Within ML-r2SCAN+rVV10, La13Sn5Te2N3 (P63/mmc) is found to have a predicted band gap of 0.00 eV.
1L WSi₂N₄ supported on TiN(100) was studied in ML-r2SCAN+rVV10 with HSE06 band edges (remark: this method failed a lab check), where its electron barrier equals 0.08 eV.
Within ML-r²SCAN, a film of largely disordered PbTa on a-HfSiO₄ (remark: a learned potential made the glass; this method failed a lab check) is found to have an effective work function of 4.33 eV.
La₄MgMo₂O₁₂ (#2) was studied in ML-r2SCAN+U and HSE06, where its electronic permittivity equals 4.57.